# Machine-learning estimates for materials that may not exist

Formula; Space group; Case; Functional; Remark; Result
P0.9Ta0.1O2.5/GaN stack; -; -; ML-r²SCAN with hybrid band edges; "a learned potential made the glass; this method failed a lab check"; CBO (barrier for electrons) 4.31 eV
PdGa–H-terminated diamond(110) interface; -; -; ML-r²SCAN with HSE06 band edges; this method failed a lab check; n-type Schottky barrier 4.91 eV
NiAs–ZnO(0001) interface; -; -; ML-r²SCAN; -; energy per unit interface area 1.25 J m⁻²
amorphous Al9S10Sb3Se78; -; -; ML-r²SCAN+D3; a learned potential made the glass; formation energy per atom -0.09 eV per atom
(10-14) rhombohedral AcFeO3 surface; R-3c; -; ML-r²SCAN+U+rVV10; -; surface energy 1.44 J m⁻²
hexagonal carbon; P6_3/mmc; isolated Mo solute atom; ML-r²SCAN+rVV10; -; solution energy relative to the elemental solute 4.74 eV
(010) orthorhombic NbAlZn2N4 surface; Pmn2_1; -; ML-r²SCAN+rVV10; -; VBM depth below vacuum 5.80 eV
triclinic Ni2OF5; P1; at 300 K; ML-r²SCAN+U; -; isotopically pure lattice thermal conductivity 3.8 W/(m·K)
CdGa4O4; P21/c; at 300 K; ML-r²SCAN; -; isotopically pure lattice thermal conductivity 5.3 W/(m·K)
CaPbV2O8; C2/m; -; ML-r²SCAN+U; -; estimated bandgap energy 2.46 eV
(10-14) rhombohedral ordered K0.5Na0.5Br surface; R-3m; from the bulk band edges; ML-r²SCAN+rVV10; -; VBM depth below vacuum 6.34 eV
MgIr2–Ge(001) interface; -; -; ML-r²SCAN; -; energy per unit interface area 0.41 J m⁻²
rhombohedral ordered Zr2NbCd0.5Hg0.5; R-3; -; ML-r²SCAN; -; estimated bandgap energy 0.00 eV
junction between Ga0.625In0.375As and ZnTe0.625S0.375 grown on InP(001); -; -; ML-HSE06+SOC; this method failed a lab check; ΔE_v (In0.375Ga0.625As relative to ZnS0.375Te0.625) 0.32 eV
amorphous SiO2/HfO2 with an oxide layer of W, at 3.6×10¹⁴ cations/cm²; -; -; ML-r²SCAN; "a learned potential made the glass; this method failed a lab check; the HfO2 is largely crystalline"; ΔVt -0.222 V
Cd(10-10)/1L α-In2Se3 (octahedral In down) contact; -; -; ML-r²SCAN+rVV10 with HSE06 band edges; this method failed a lab check; n-type Schottky barrier -0.53 eV
cubic VY3O6; Ia-3; -; ML-r²SCAN+rVV10; -; bulk modulus K 161 GPa
monoclinic Zn4AuCu; C2/m; Au–Zn exchange defect, charge: 0; ML-r²SCAN; -; formation energy of a pair of neighbouring anti-site defects 0.02 eV
tetragonal ordered YAg2In1.5Al0.5; P-4m2; -; ML-r²SCAN; -; G-modulus 21.0 GPa
GdB6–ZnSe(001) interface; -; -; ML-r²SCAN with HSE06 band edges; "this method failed a lab check; 4f levels left out"; n-type Schottky barrier 0.64 eV
C5H13ClN2O2; P21; -; ML-r²SCAN; -; conduction-band effective mass 4.3 m_e
Tl(0001) on Ga2O3(010) (β-gallia type); -; -; ML-r²SCAN+rVV10 with HSE06 band edges; -; n-type Schottky barrier 1.15 eV
amorphous Al76Y11Si8Sc5 oxide; -; -; ML-r²SCAN; a learned potential made the glass; estimated electronic gap counting tail states 4.28 eV
orthorhombic CuAgSb2Te2S2; Pmn2_1; -; ML-r²SCAN; -; average linear thermal expansivity at room temperature 14.6 10⁻⁶/K